Surrogate-model predictions

[estimated r2SCAN] W, W-site Mn with an adjacent W vacancy, bcc: energy barrier for diffusion (excluding formation) = 1.94 eV
[surrogate r2SCAN] Y2O3, Cd on interstitial sites, q = +2, bixbyite: migration barrier = 1.03 eV
[estimated r2SCAN] HfO2 in Pca21, diffusing Ni interstitials carrying total charge +1, polar orthorhombic: hopping barrier for long-range diffusion = 1.49 eV
[estimated r2SCAN] ZrO2 in P42/nmc, Na migration by the interstitial mechanism, tetragonal, charge +1: rate-limiting migration barrier = 1.92 eV
[ML-predicted r2SCAN] SiC, Cu_int with charge -1, 4H: diffusion barrier = 1.5 eV
[ML-r2SCAN] Ga2O3 in C2/m, Pd atom at an interstitial site [+1], β-phase: migration energy = 0.29 eV
[ML-estimated r2SCAN] rhombohedral YOF, 0 state of the W interstitial: diffusion barrier = 1.64 eV
[estimated r2SCAN] wurtzite AlN, interstitial C atoms carrying total charge +4: energy barrier for diffusion (excluding formation) = 1.92 eV
[ML-predicted r2SCAN] wurtzite ZnO, interstitially diffusing Fe carrying total charge +3: migration energy = 0.85 eV
[ML-estimated HSE06] zinc-blende CdTe, 0 state of Sn(i): kinetic barrier to long-range diffusion = 0.64 eV
[ML-r2SCAN] GaAs in F-43m, Cr(i) carrying total charge 0, zinc-blende: migration barrier = 0.63 eV
[surrogate r2SCAN] Si2N2O, Pt interstitial in the +2 charge state, orthorhombic: diffusion barrier = 0.88 eV
[ML-estimated HSE06] hafnon, HfSiO4, Br on interstitial sites [+3]: energy barrier for diffusion (excluding formation) = 1.32 eV
[surrogate r2SCAN] TaC in Fm-3m, vacancy-mediated nickel diffusion, rock-salt, on C's site, paired with a vacancy of C: migration barrier = 3.92 eV
[surrogate HSE06] GeO2 in P3121, +1 state of interstitial Mo atoms, α-quartz: migration enthalpy = 0.86 eV
[ML-estimated r2SCAN] Ni in Fm-3m, I_Ni-V_Ni pair, fcc: long-range migration barrier = 1.35 eV
[ML-estimated HSE06] ZnSe in F-43m, In interstitial [+1], zinc-blende: kinetic barrier to long-range diffusion = 1 eV
[estimated r2SCAN] CaF2 in Fm-3m, Sn_int carrying total charge +4, fluorite-type: hopping barrier for long-range diffusion = 2.83 eV
[ML-estimated r2SCAN] rutile SnO2, C atom at an interstitial site in charge state +2: long-range migration barrier = 1.4 eV
[estimated r2SCAN] ZnS in F-43m, N atom at an interstitial site, q = 0, zinc-blende: activation energy for migration = 1.51 eV
[estimated HSE06] Y3Al5O12, Se_O + V_O complex in the +2 charge state, garnet: energy barrier for diffusion (excluding formation) = 2.12 eV
[surrogate r2SCAN] zinc-blende BAs, Ca_B-V_B pair in charge state +2: migration enthalpy = 3.64 eV
[estimated r2SCAN] C, Be interstitial, q = +2, diamond-cubic: activation energy for migration = 0.86 eV
[ML-estimated HSE06] GaN, +2 state of Se_N with a neighbouring V_N, wurtzite: long-range migration barrier = 4.41 eV
[estimated r2SCAN] La2O3 in P-3m1, interstitial Ta diffusion, hexagonal, charge +5: migration barrier = 1.82 eV
[ML-estimated HSE06] GaSb in F-43m, interstitial La diffusion, zinc-blende, charge +3: migration enthalpy = 1.39 eV
[ML-HSE06] BeO, +2 state of the Pd interstitial, wurtzite: migration barrier = 1.57 eV
[surrogate HSE06] Al2O3 in R-3c, As_O with a neighbouring V_O with charge -1, corundum: kinetic barrier to long-range diffusion = 4.89 eV
[surrogate r2SCAN] Cu2O, In in interstitial configuration in the +1 charge state, cuprite: activation energy for migration = 0.6 eV
[ML-estimated r2SCAN] TiO2 in P42/mnm, Co migration by the interstitial mechanism, rutile, charge +2: rate-limiting migration barrier = 1.16 eV
[estimated r2SCAN] HfZrO4, N atom at an interstitial site [+5], ordered ferroelectric: migration barrier = 1.6 eV